Estimates, from a fitted model

# ML-estimated bandgap [electronvolts]; ML-estimated fusion temperature [K]; ML-estimated atomic volume [Å³ per atom]; ML-estimated formation enthalpy [eV atom⁻¹]; ML-estimated thermal conductivity [W/(m K)]
NaEuH3, 1.8, 920, 13.93, -0.54, 4.12
CdTiSe$_{3}$, 0.64, 1187, 23.3, -0.98, 0.90
SnNiO3, 2.8, 2065, 10.93, -1.67, 10.3
Pr$_{0.35}$Lu$_{0.65}$PS$_{4}$, 2.9, 1288, 23.1, -1.20, 1.44
ErTeCl, 2.1, 1493, 31.3, -1.96, 2.05
Pr$_{2}$Ni$_{0.85}$Zn$_{0.15}$TiO$_{6}$, 2.5, 2149, 11.95, -3.18, 2.33
Li3Ga3Sb4, 0.48, 902, 23.5, -0.38, 2.96
K$_{2}$SnTe$_{3}$O$_{12}$ (Pnma), 2.8, 1263, 14.50, -1.46, 3.20
B$_{2}$Ca$_{2}$MgO$_{6}$, 7.4, 1592, 10.55, -3.16, 4.27
Mg$_{0.29}$Hg$_{0.71}$Te, 0.60, 986, 33.2, -0.40, 0.82
Sr0.03Eu0.97Sb2Zn2 (P-3m1), 0.46, 1209, 26.8, -0.60, 2.22
Cs$_{1.94}$K$_{0.06}$AgBiCl$_{6}$ (Fm$\bar{3}$m), 2.7, 806, 31.5, -1.52, 0.395
CsFe$_{2}$O$_{3}$, 2.0, 1514, 16.64, -1.71, 3.40
RuPO$_{3}$, 1.9, 1103, 12.36, -1.69, 9.6
KCaAsS$_{4}$, 2.8, 966, 25.9, -1.13, 1.50
AgZn$_{2}$AuS$_{4}$, 1.8, 1191, 20.5, -0.49, 1.18
Cs$_{2}$BaNb$_{2}$Se$_{11}$, 1.5, 1056, 31.4, -0.99, 0.52
Gd3Si1.9Se0.1S8Br, 3.0, 1484, 22.4, -1.70, 1.02
As$_{4}$CdGe$_{2}$Mg, 1.1, 997, 24.6, -0.23, 4.03
Rb$_{3}$TePbI$_{6}$Br$_{3}$, 1.6, 726, 41.2, -0.99, 0.256
Eu$_{2}$AlGaO$_{6}$ (P2$_{1}$/c), 3.0, 1974, 11.18, -3.17, 5.8
Ba$_{0.95}$Sr$_{0.05}$TiO$_{3}$, 3.3, 1877, 12.82, -3.45, 3.86
Zn$_{5.8}$GaSn$_{0.2}$O$_{8}$, 3.1, 1887, 11.73, -1.88, 10.6
Rb2SeO3, 5.0, 944, 21.0, -1.66, 1.01
Ge$_{0.475}$Zn$_{1.06}$Cu$_{2.09}$Si$_{0.475}$Se$_{4}$, 1.6, 1196, 21.5, -0.48, 1.89
BaCrH2O5, 2.7, 868, 12.83, -1.93, 1.75
Rb$_{2}$Hf$_{2}$Cd$_{3}$Te$_{8}$, 1.5, 1112, 35.1, -0.84, 0.54
Pb$_{3}$SeCl$_{3}$Br, 2.5, 803, 27.9, -0.99, 0.393
Dy0.95Nd0.05Mg3P3, 1.3, 1746, 21.4, -1.05, 3.12
InP$_{0.96}$Sb$_{0.04}$, 1.3, 1242, 25.7, -0.34, 22.8
Al$_{0.47}$In$_{0.53}$P (P6$_{3}$mc), 2.3, 1541, 22.9, -0.53, 15.1
Na2Ge2MnS6, 2.4, 947, 23.2, -0.86, 1.47